These calculated values have been blurred a little, so none is exact

[approximate HSE06] θ-Al2O3, F on O's site next to a vacancy of Al (remark: v_Al(-3) may not be converged): binding energy at E_F = the conduction band's bottom = 1.95 eV
[approximate HSE06] 4H-SiC, boron at a carbon site next to fluorine substituting for carbon: neutral-state association energy = 3.48 eV
[approximate HSE06] monoclinic HfO2, fluorine atom at an interstitial site beside strontium in place of one hafnium atom (remark: Sr_Hf–F_i(-1) can rearrange into a lower defect; the host may rearrange around Sr_Hf–F_i(-1); Sr_Hf–F_i can rearrange into a lower defect; the host may rearrange around Sr_Hf(0); F_i can rearrange into a lower defect): binding energy (positive if they attract) (Sr_Hf(0) + F_i(-1) → Sr_Hf–F_i(-1)) = 2.51 eV
[approximate HSE06] monoclinic Ga2O3, Hf on Ga's site next to Li on Ga's site: binding energy (positive if they attract) (Hf_Ga(+1) + Li_Ga(+1) → Hf_Ga–Li_Ga(+2)) = -0.37 eV
[approximate HSE06] α-quartz SiO2, Ga on Si's site next to interstitial H: pair binding energy at total charge -2 = -1.09 eV
[approximate r2SCAN] BAs [F-43m], Mg_B–V_B pair [-4], zinc-blende (remark: The guest and the vacancy have formal charges of one sign, so they may repel, and be kept together only by the definition; The r2SCAN search in 216 sites also met a path whose top is at only about 3.3 eV; The program warned of excitonic_instability at the lowest form or on the highest hop, so an electronic state may not be the lowest; At the highest saddle the closed shell isn't the lowest electronic state; In r2SCAN a state with 2 unpaired electrons is lower at the lowest form or the saddle, and no path was calculated in it): migration energy (in all three dimensions) = 4.21 eV
[approximate HSE06] bixbyite Sc2O3, F on O's site next to a vacancy of O: ε(+1/0) referenced to the valence band edge = 5.62 eV
[approximate HSE06] diamond-cubic Ge [Fd-3m], complex of tin replacing a germanium atom and a vacancy on the germanium site: binding energy (Fermi level at mid-gap) = 0.99 eV
[approximate HSE06] LaAlO3 [R-3c], interstitial Ga diffusion, rhombohedral, charge +3: diffusion barrier (along [1 2 -1]) = 0.36 eV
[approximate HSE06] GaSb [F-43m], vacancy-assisted Be on Ga sites (with V_Ga) with charge -4, zinc-blende (remark: The guest and the vacancy have formal charges of one sign, so they may repel, and be kept together only by the definition): activation energy for migration (in all three dimensions) = 1.92 eV
[approximate HSE06] zinc-blende GaAs [F-43m], S on the As sublattice and S at a site normally held by As on neighbouring sites: binding energy (attraction positive) for S_As(+1) + S_As(+1) → S_As–S_As(+2) = 0.13 eV
[approximate HSE06] diamond cubic Si [Fd-3m], first-neighbour pair formed by As substituting for Si and B occupying one Si site: binding energy (positive if they attract) (As_Si(+1) + B_Si(-1) → As_Si–B_Si(0)) = 0.53 eV